All values below are estimates from a machine-learned model of what the named method would give, not calculations or measurements. Some random noise has been added.

Surrogate HSE06 | a defect pair of a manganese atom occupying a silicon lattice site and an antimony atom occupying a germanium lattice site in zinc-blende Si$_{0.5}$Ge$_{0.5}$ (F$\bar{4}$3m, cubic, ordered alloy structure) | binding energy for neutral defects (positive = bound) | 1.81 eV
Next is As on Ge's site next to Li on Si's site in zinc-blende SiGe (F-43m, an ordered alloy), where surrogate HSE06 puts the binding energy (neutral defects, positive = bound) at 1.97 eV.
What does surrogate HSE06 give for the pair binding energy for neutral pair from neutral constituents (positive = bound) of a complex of a Pd interstitial and Y on the Ge site in zinc-blende Si₀.₅Ge₀.₅ (an ordered alloy)? about 2.08 eV.
As for the vacancy-dopant cluster GeV in diamond cubic Si (Fd-3m) after capturing cobalt at an interstitial site, the interstitial binding energy (relative to the existing neutral cluster and a distant neutral interstitial, positive if bound) with surrogate HSE06 comes out at 4.1 eV.
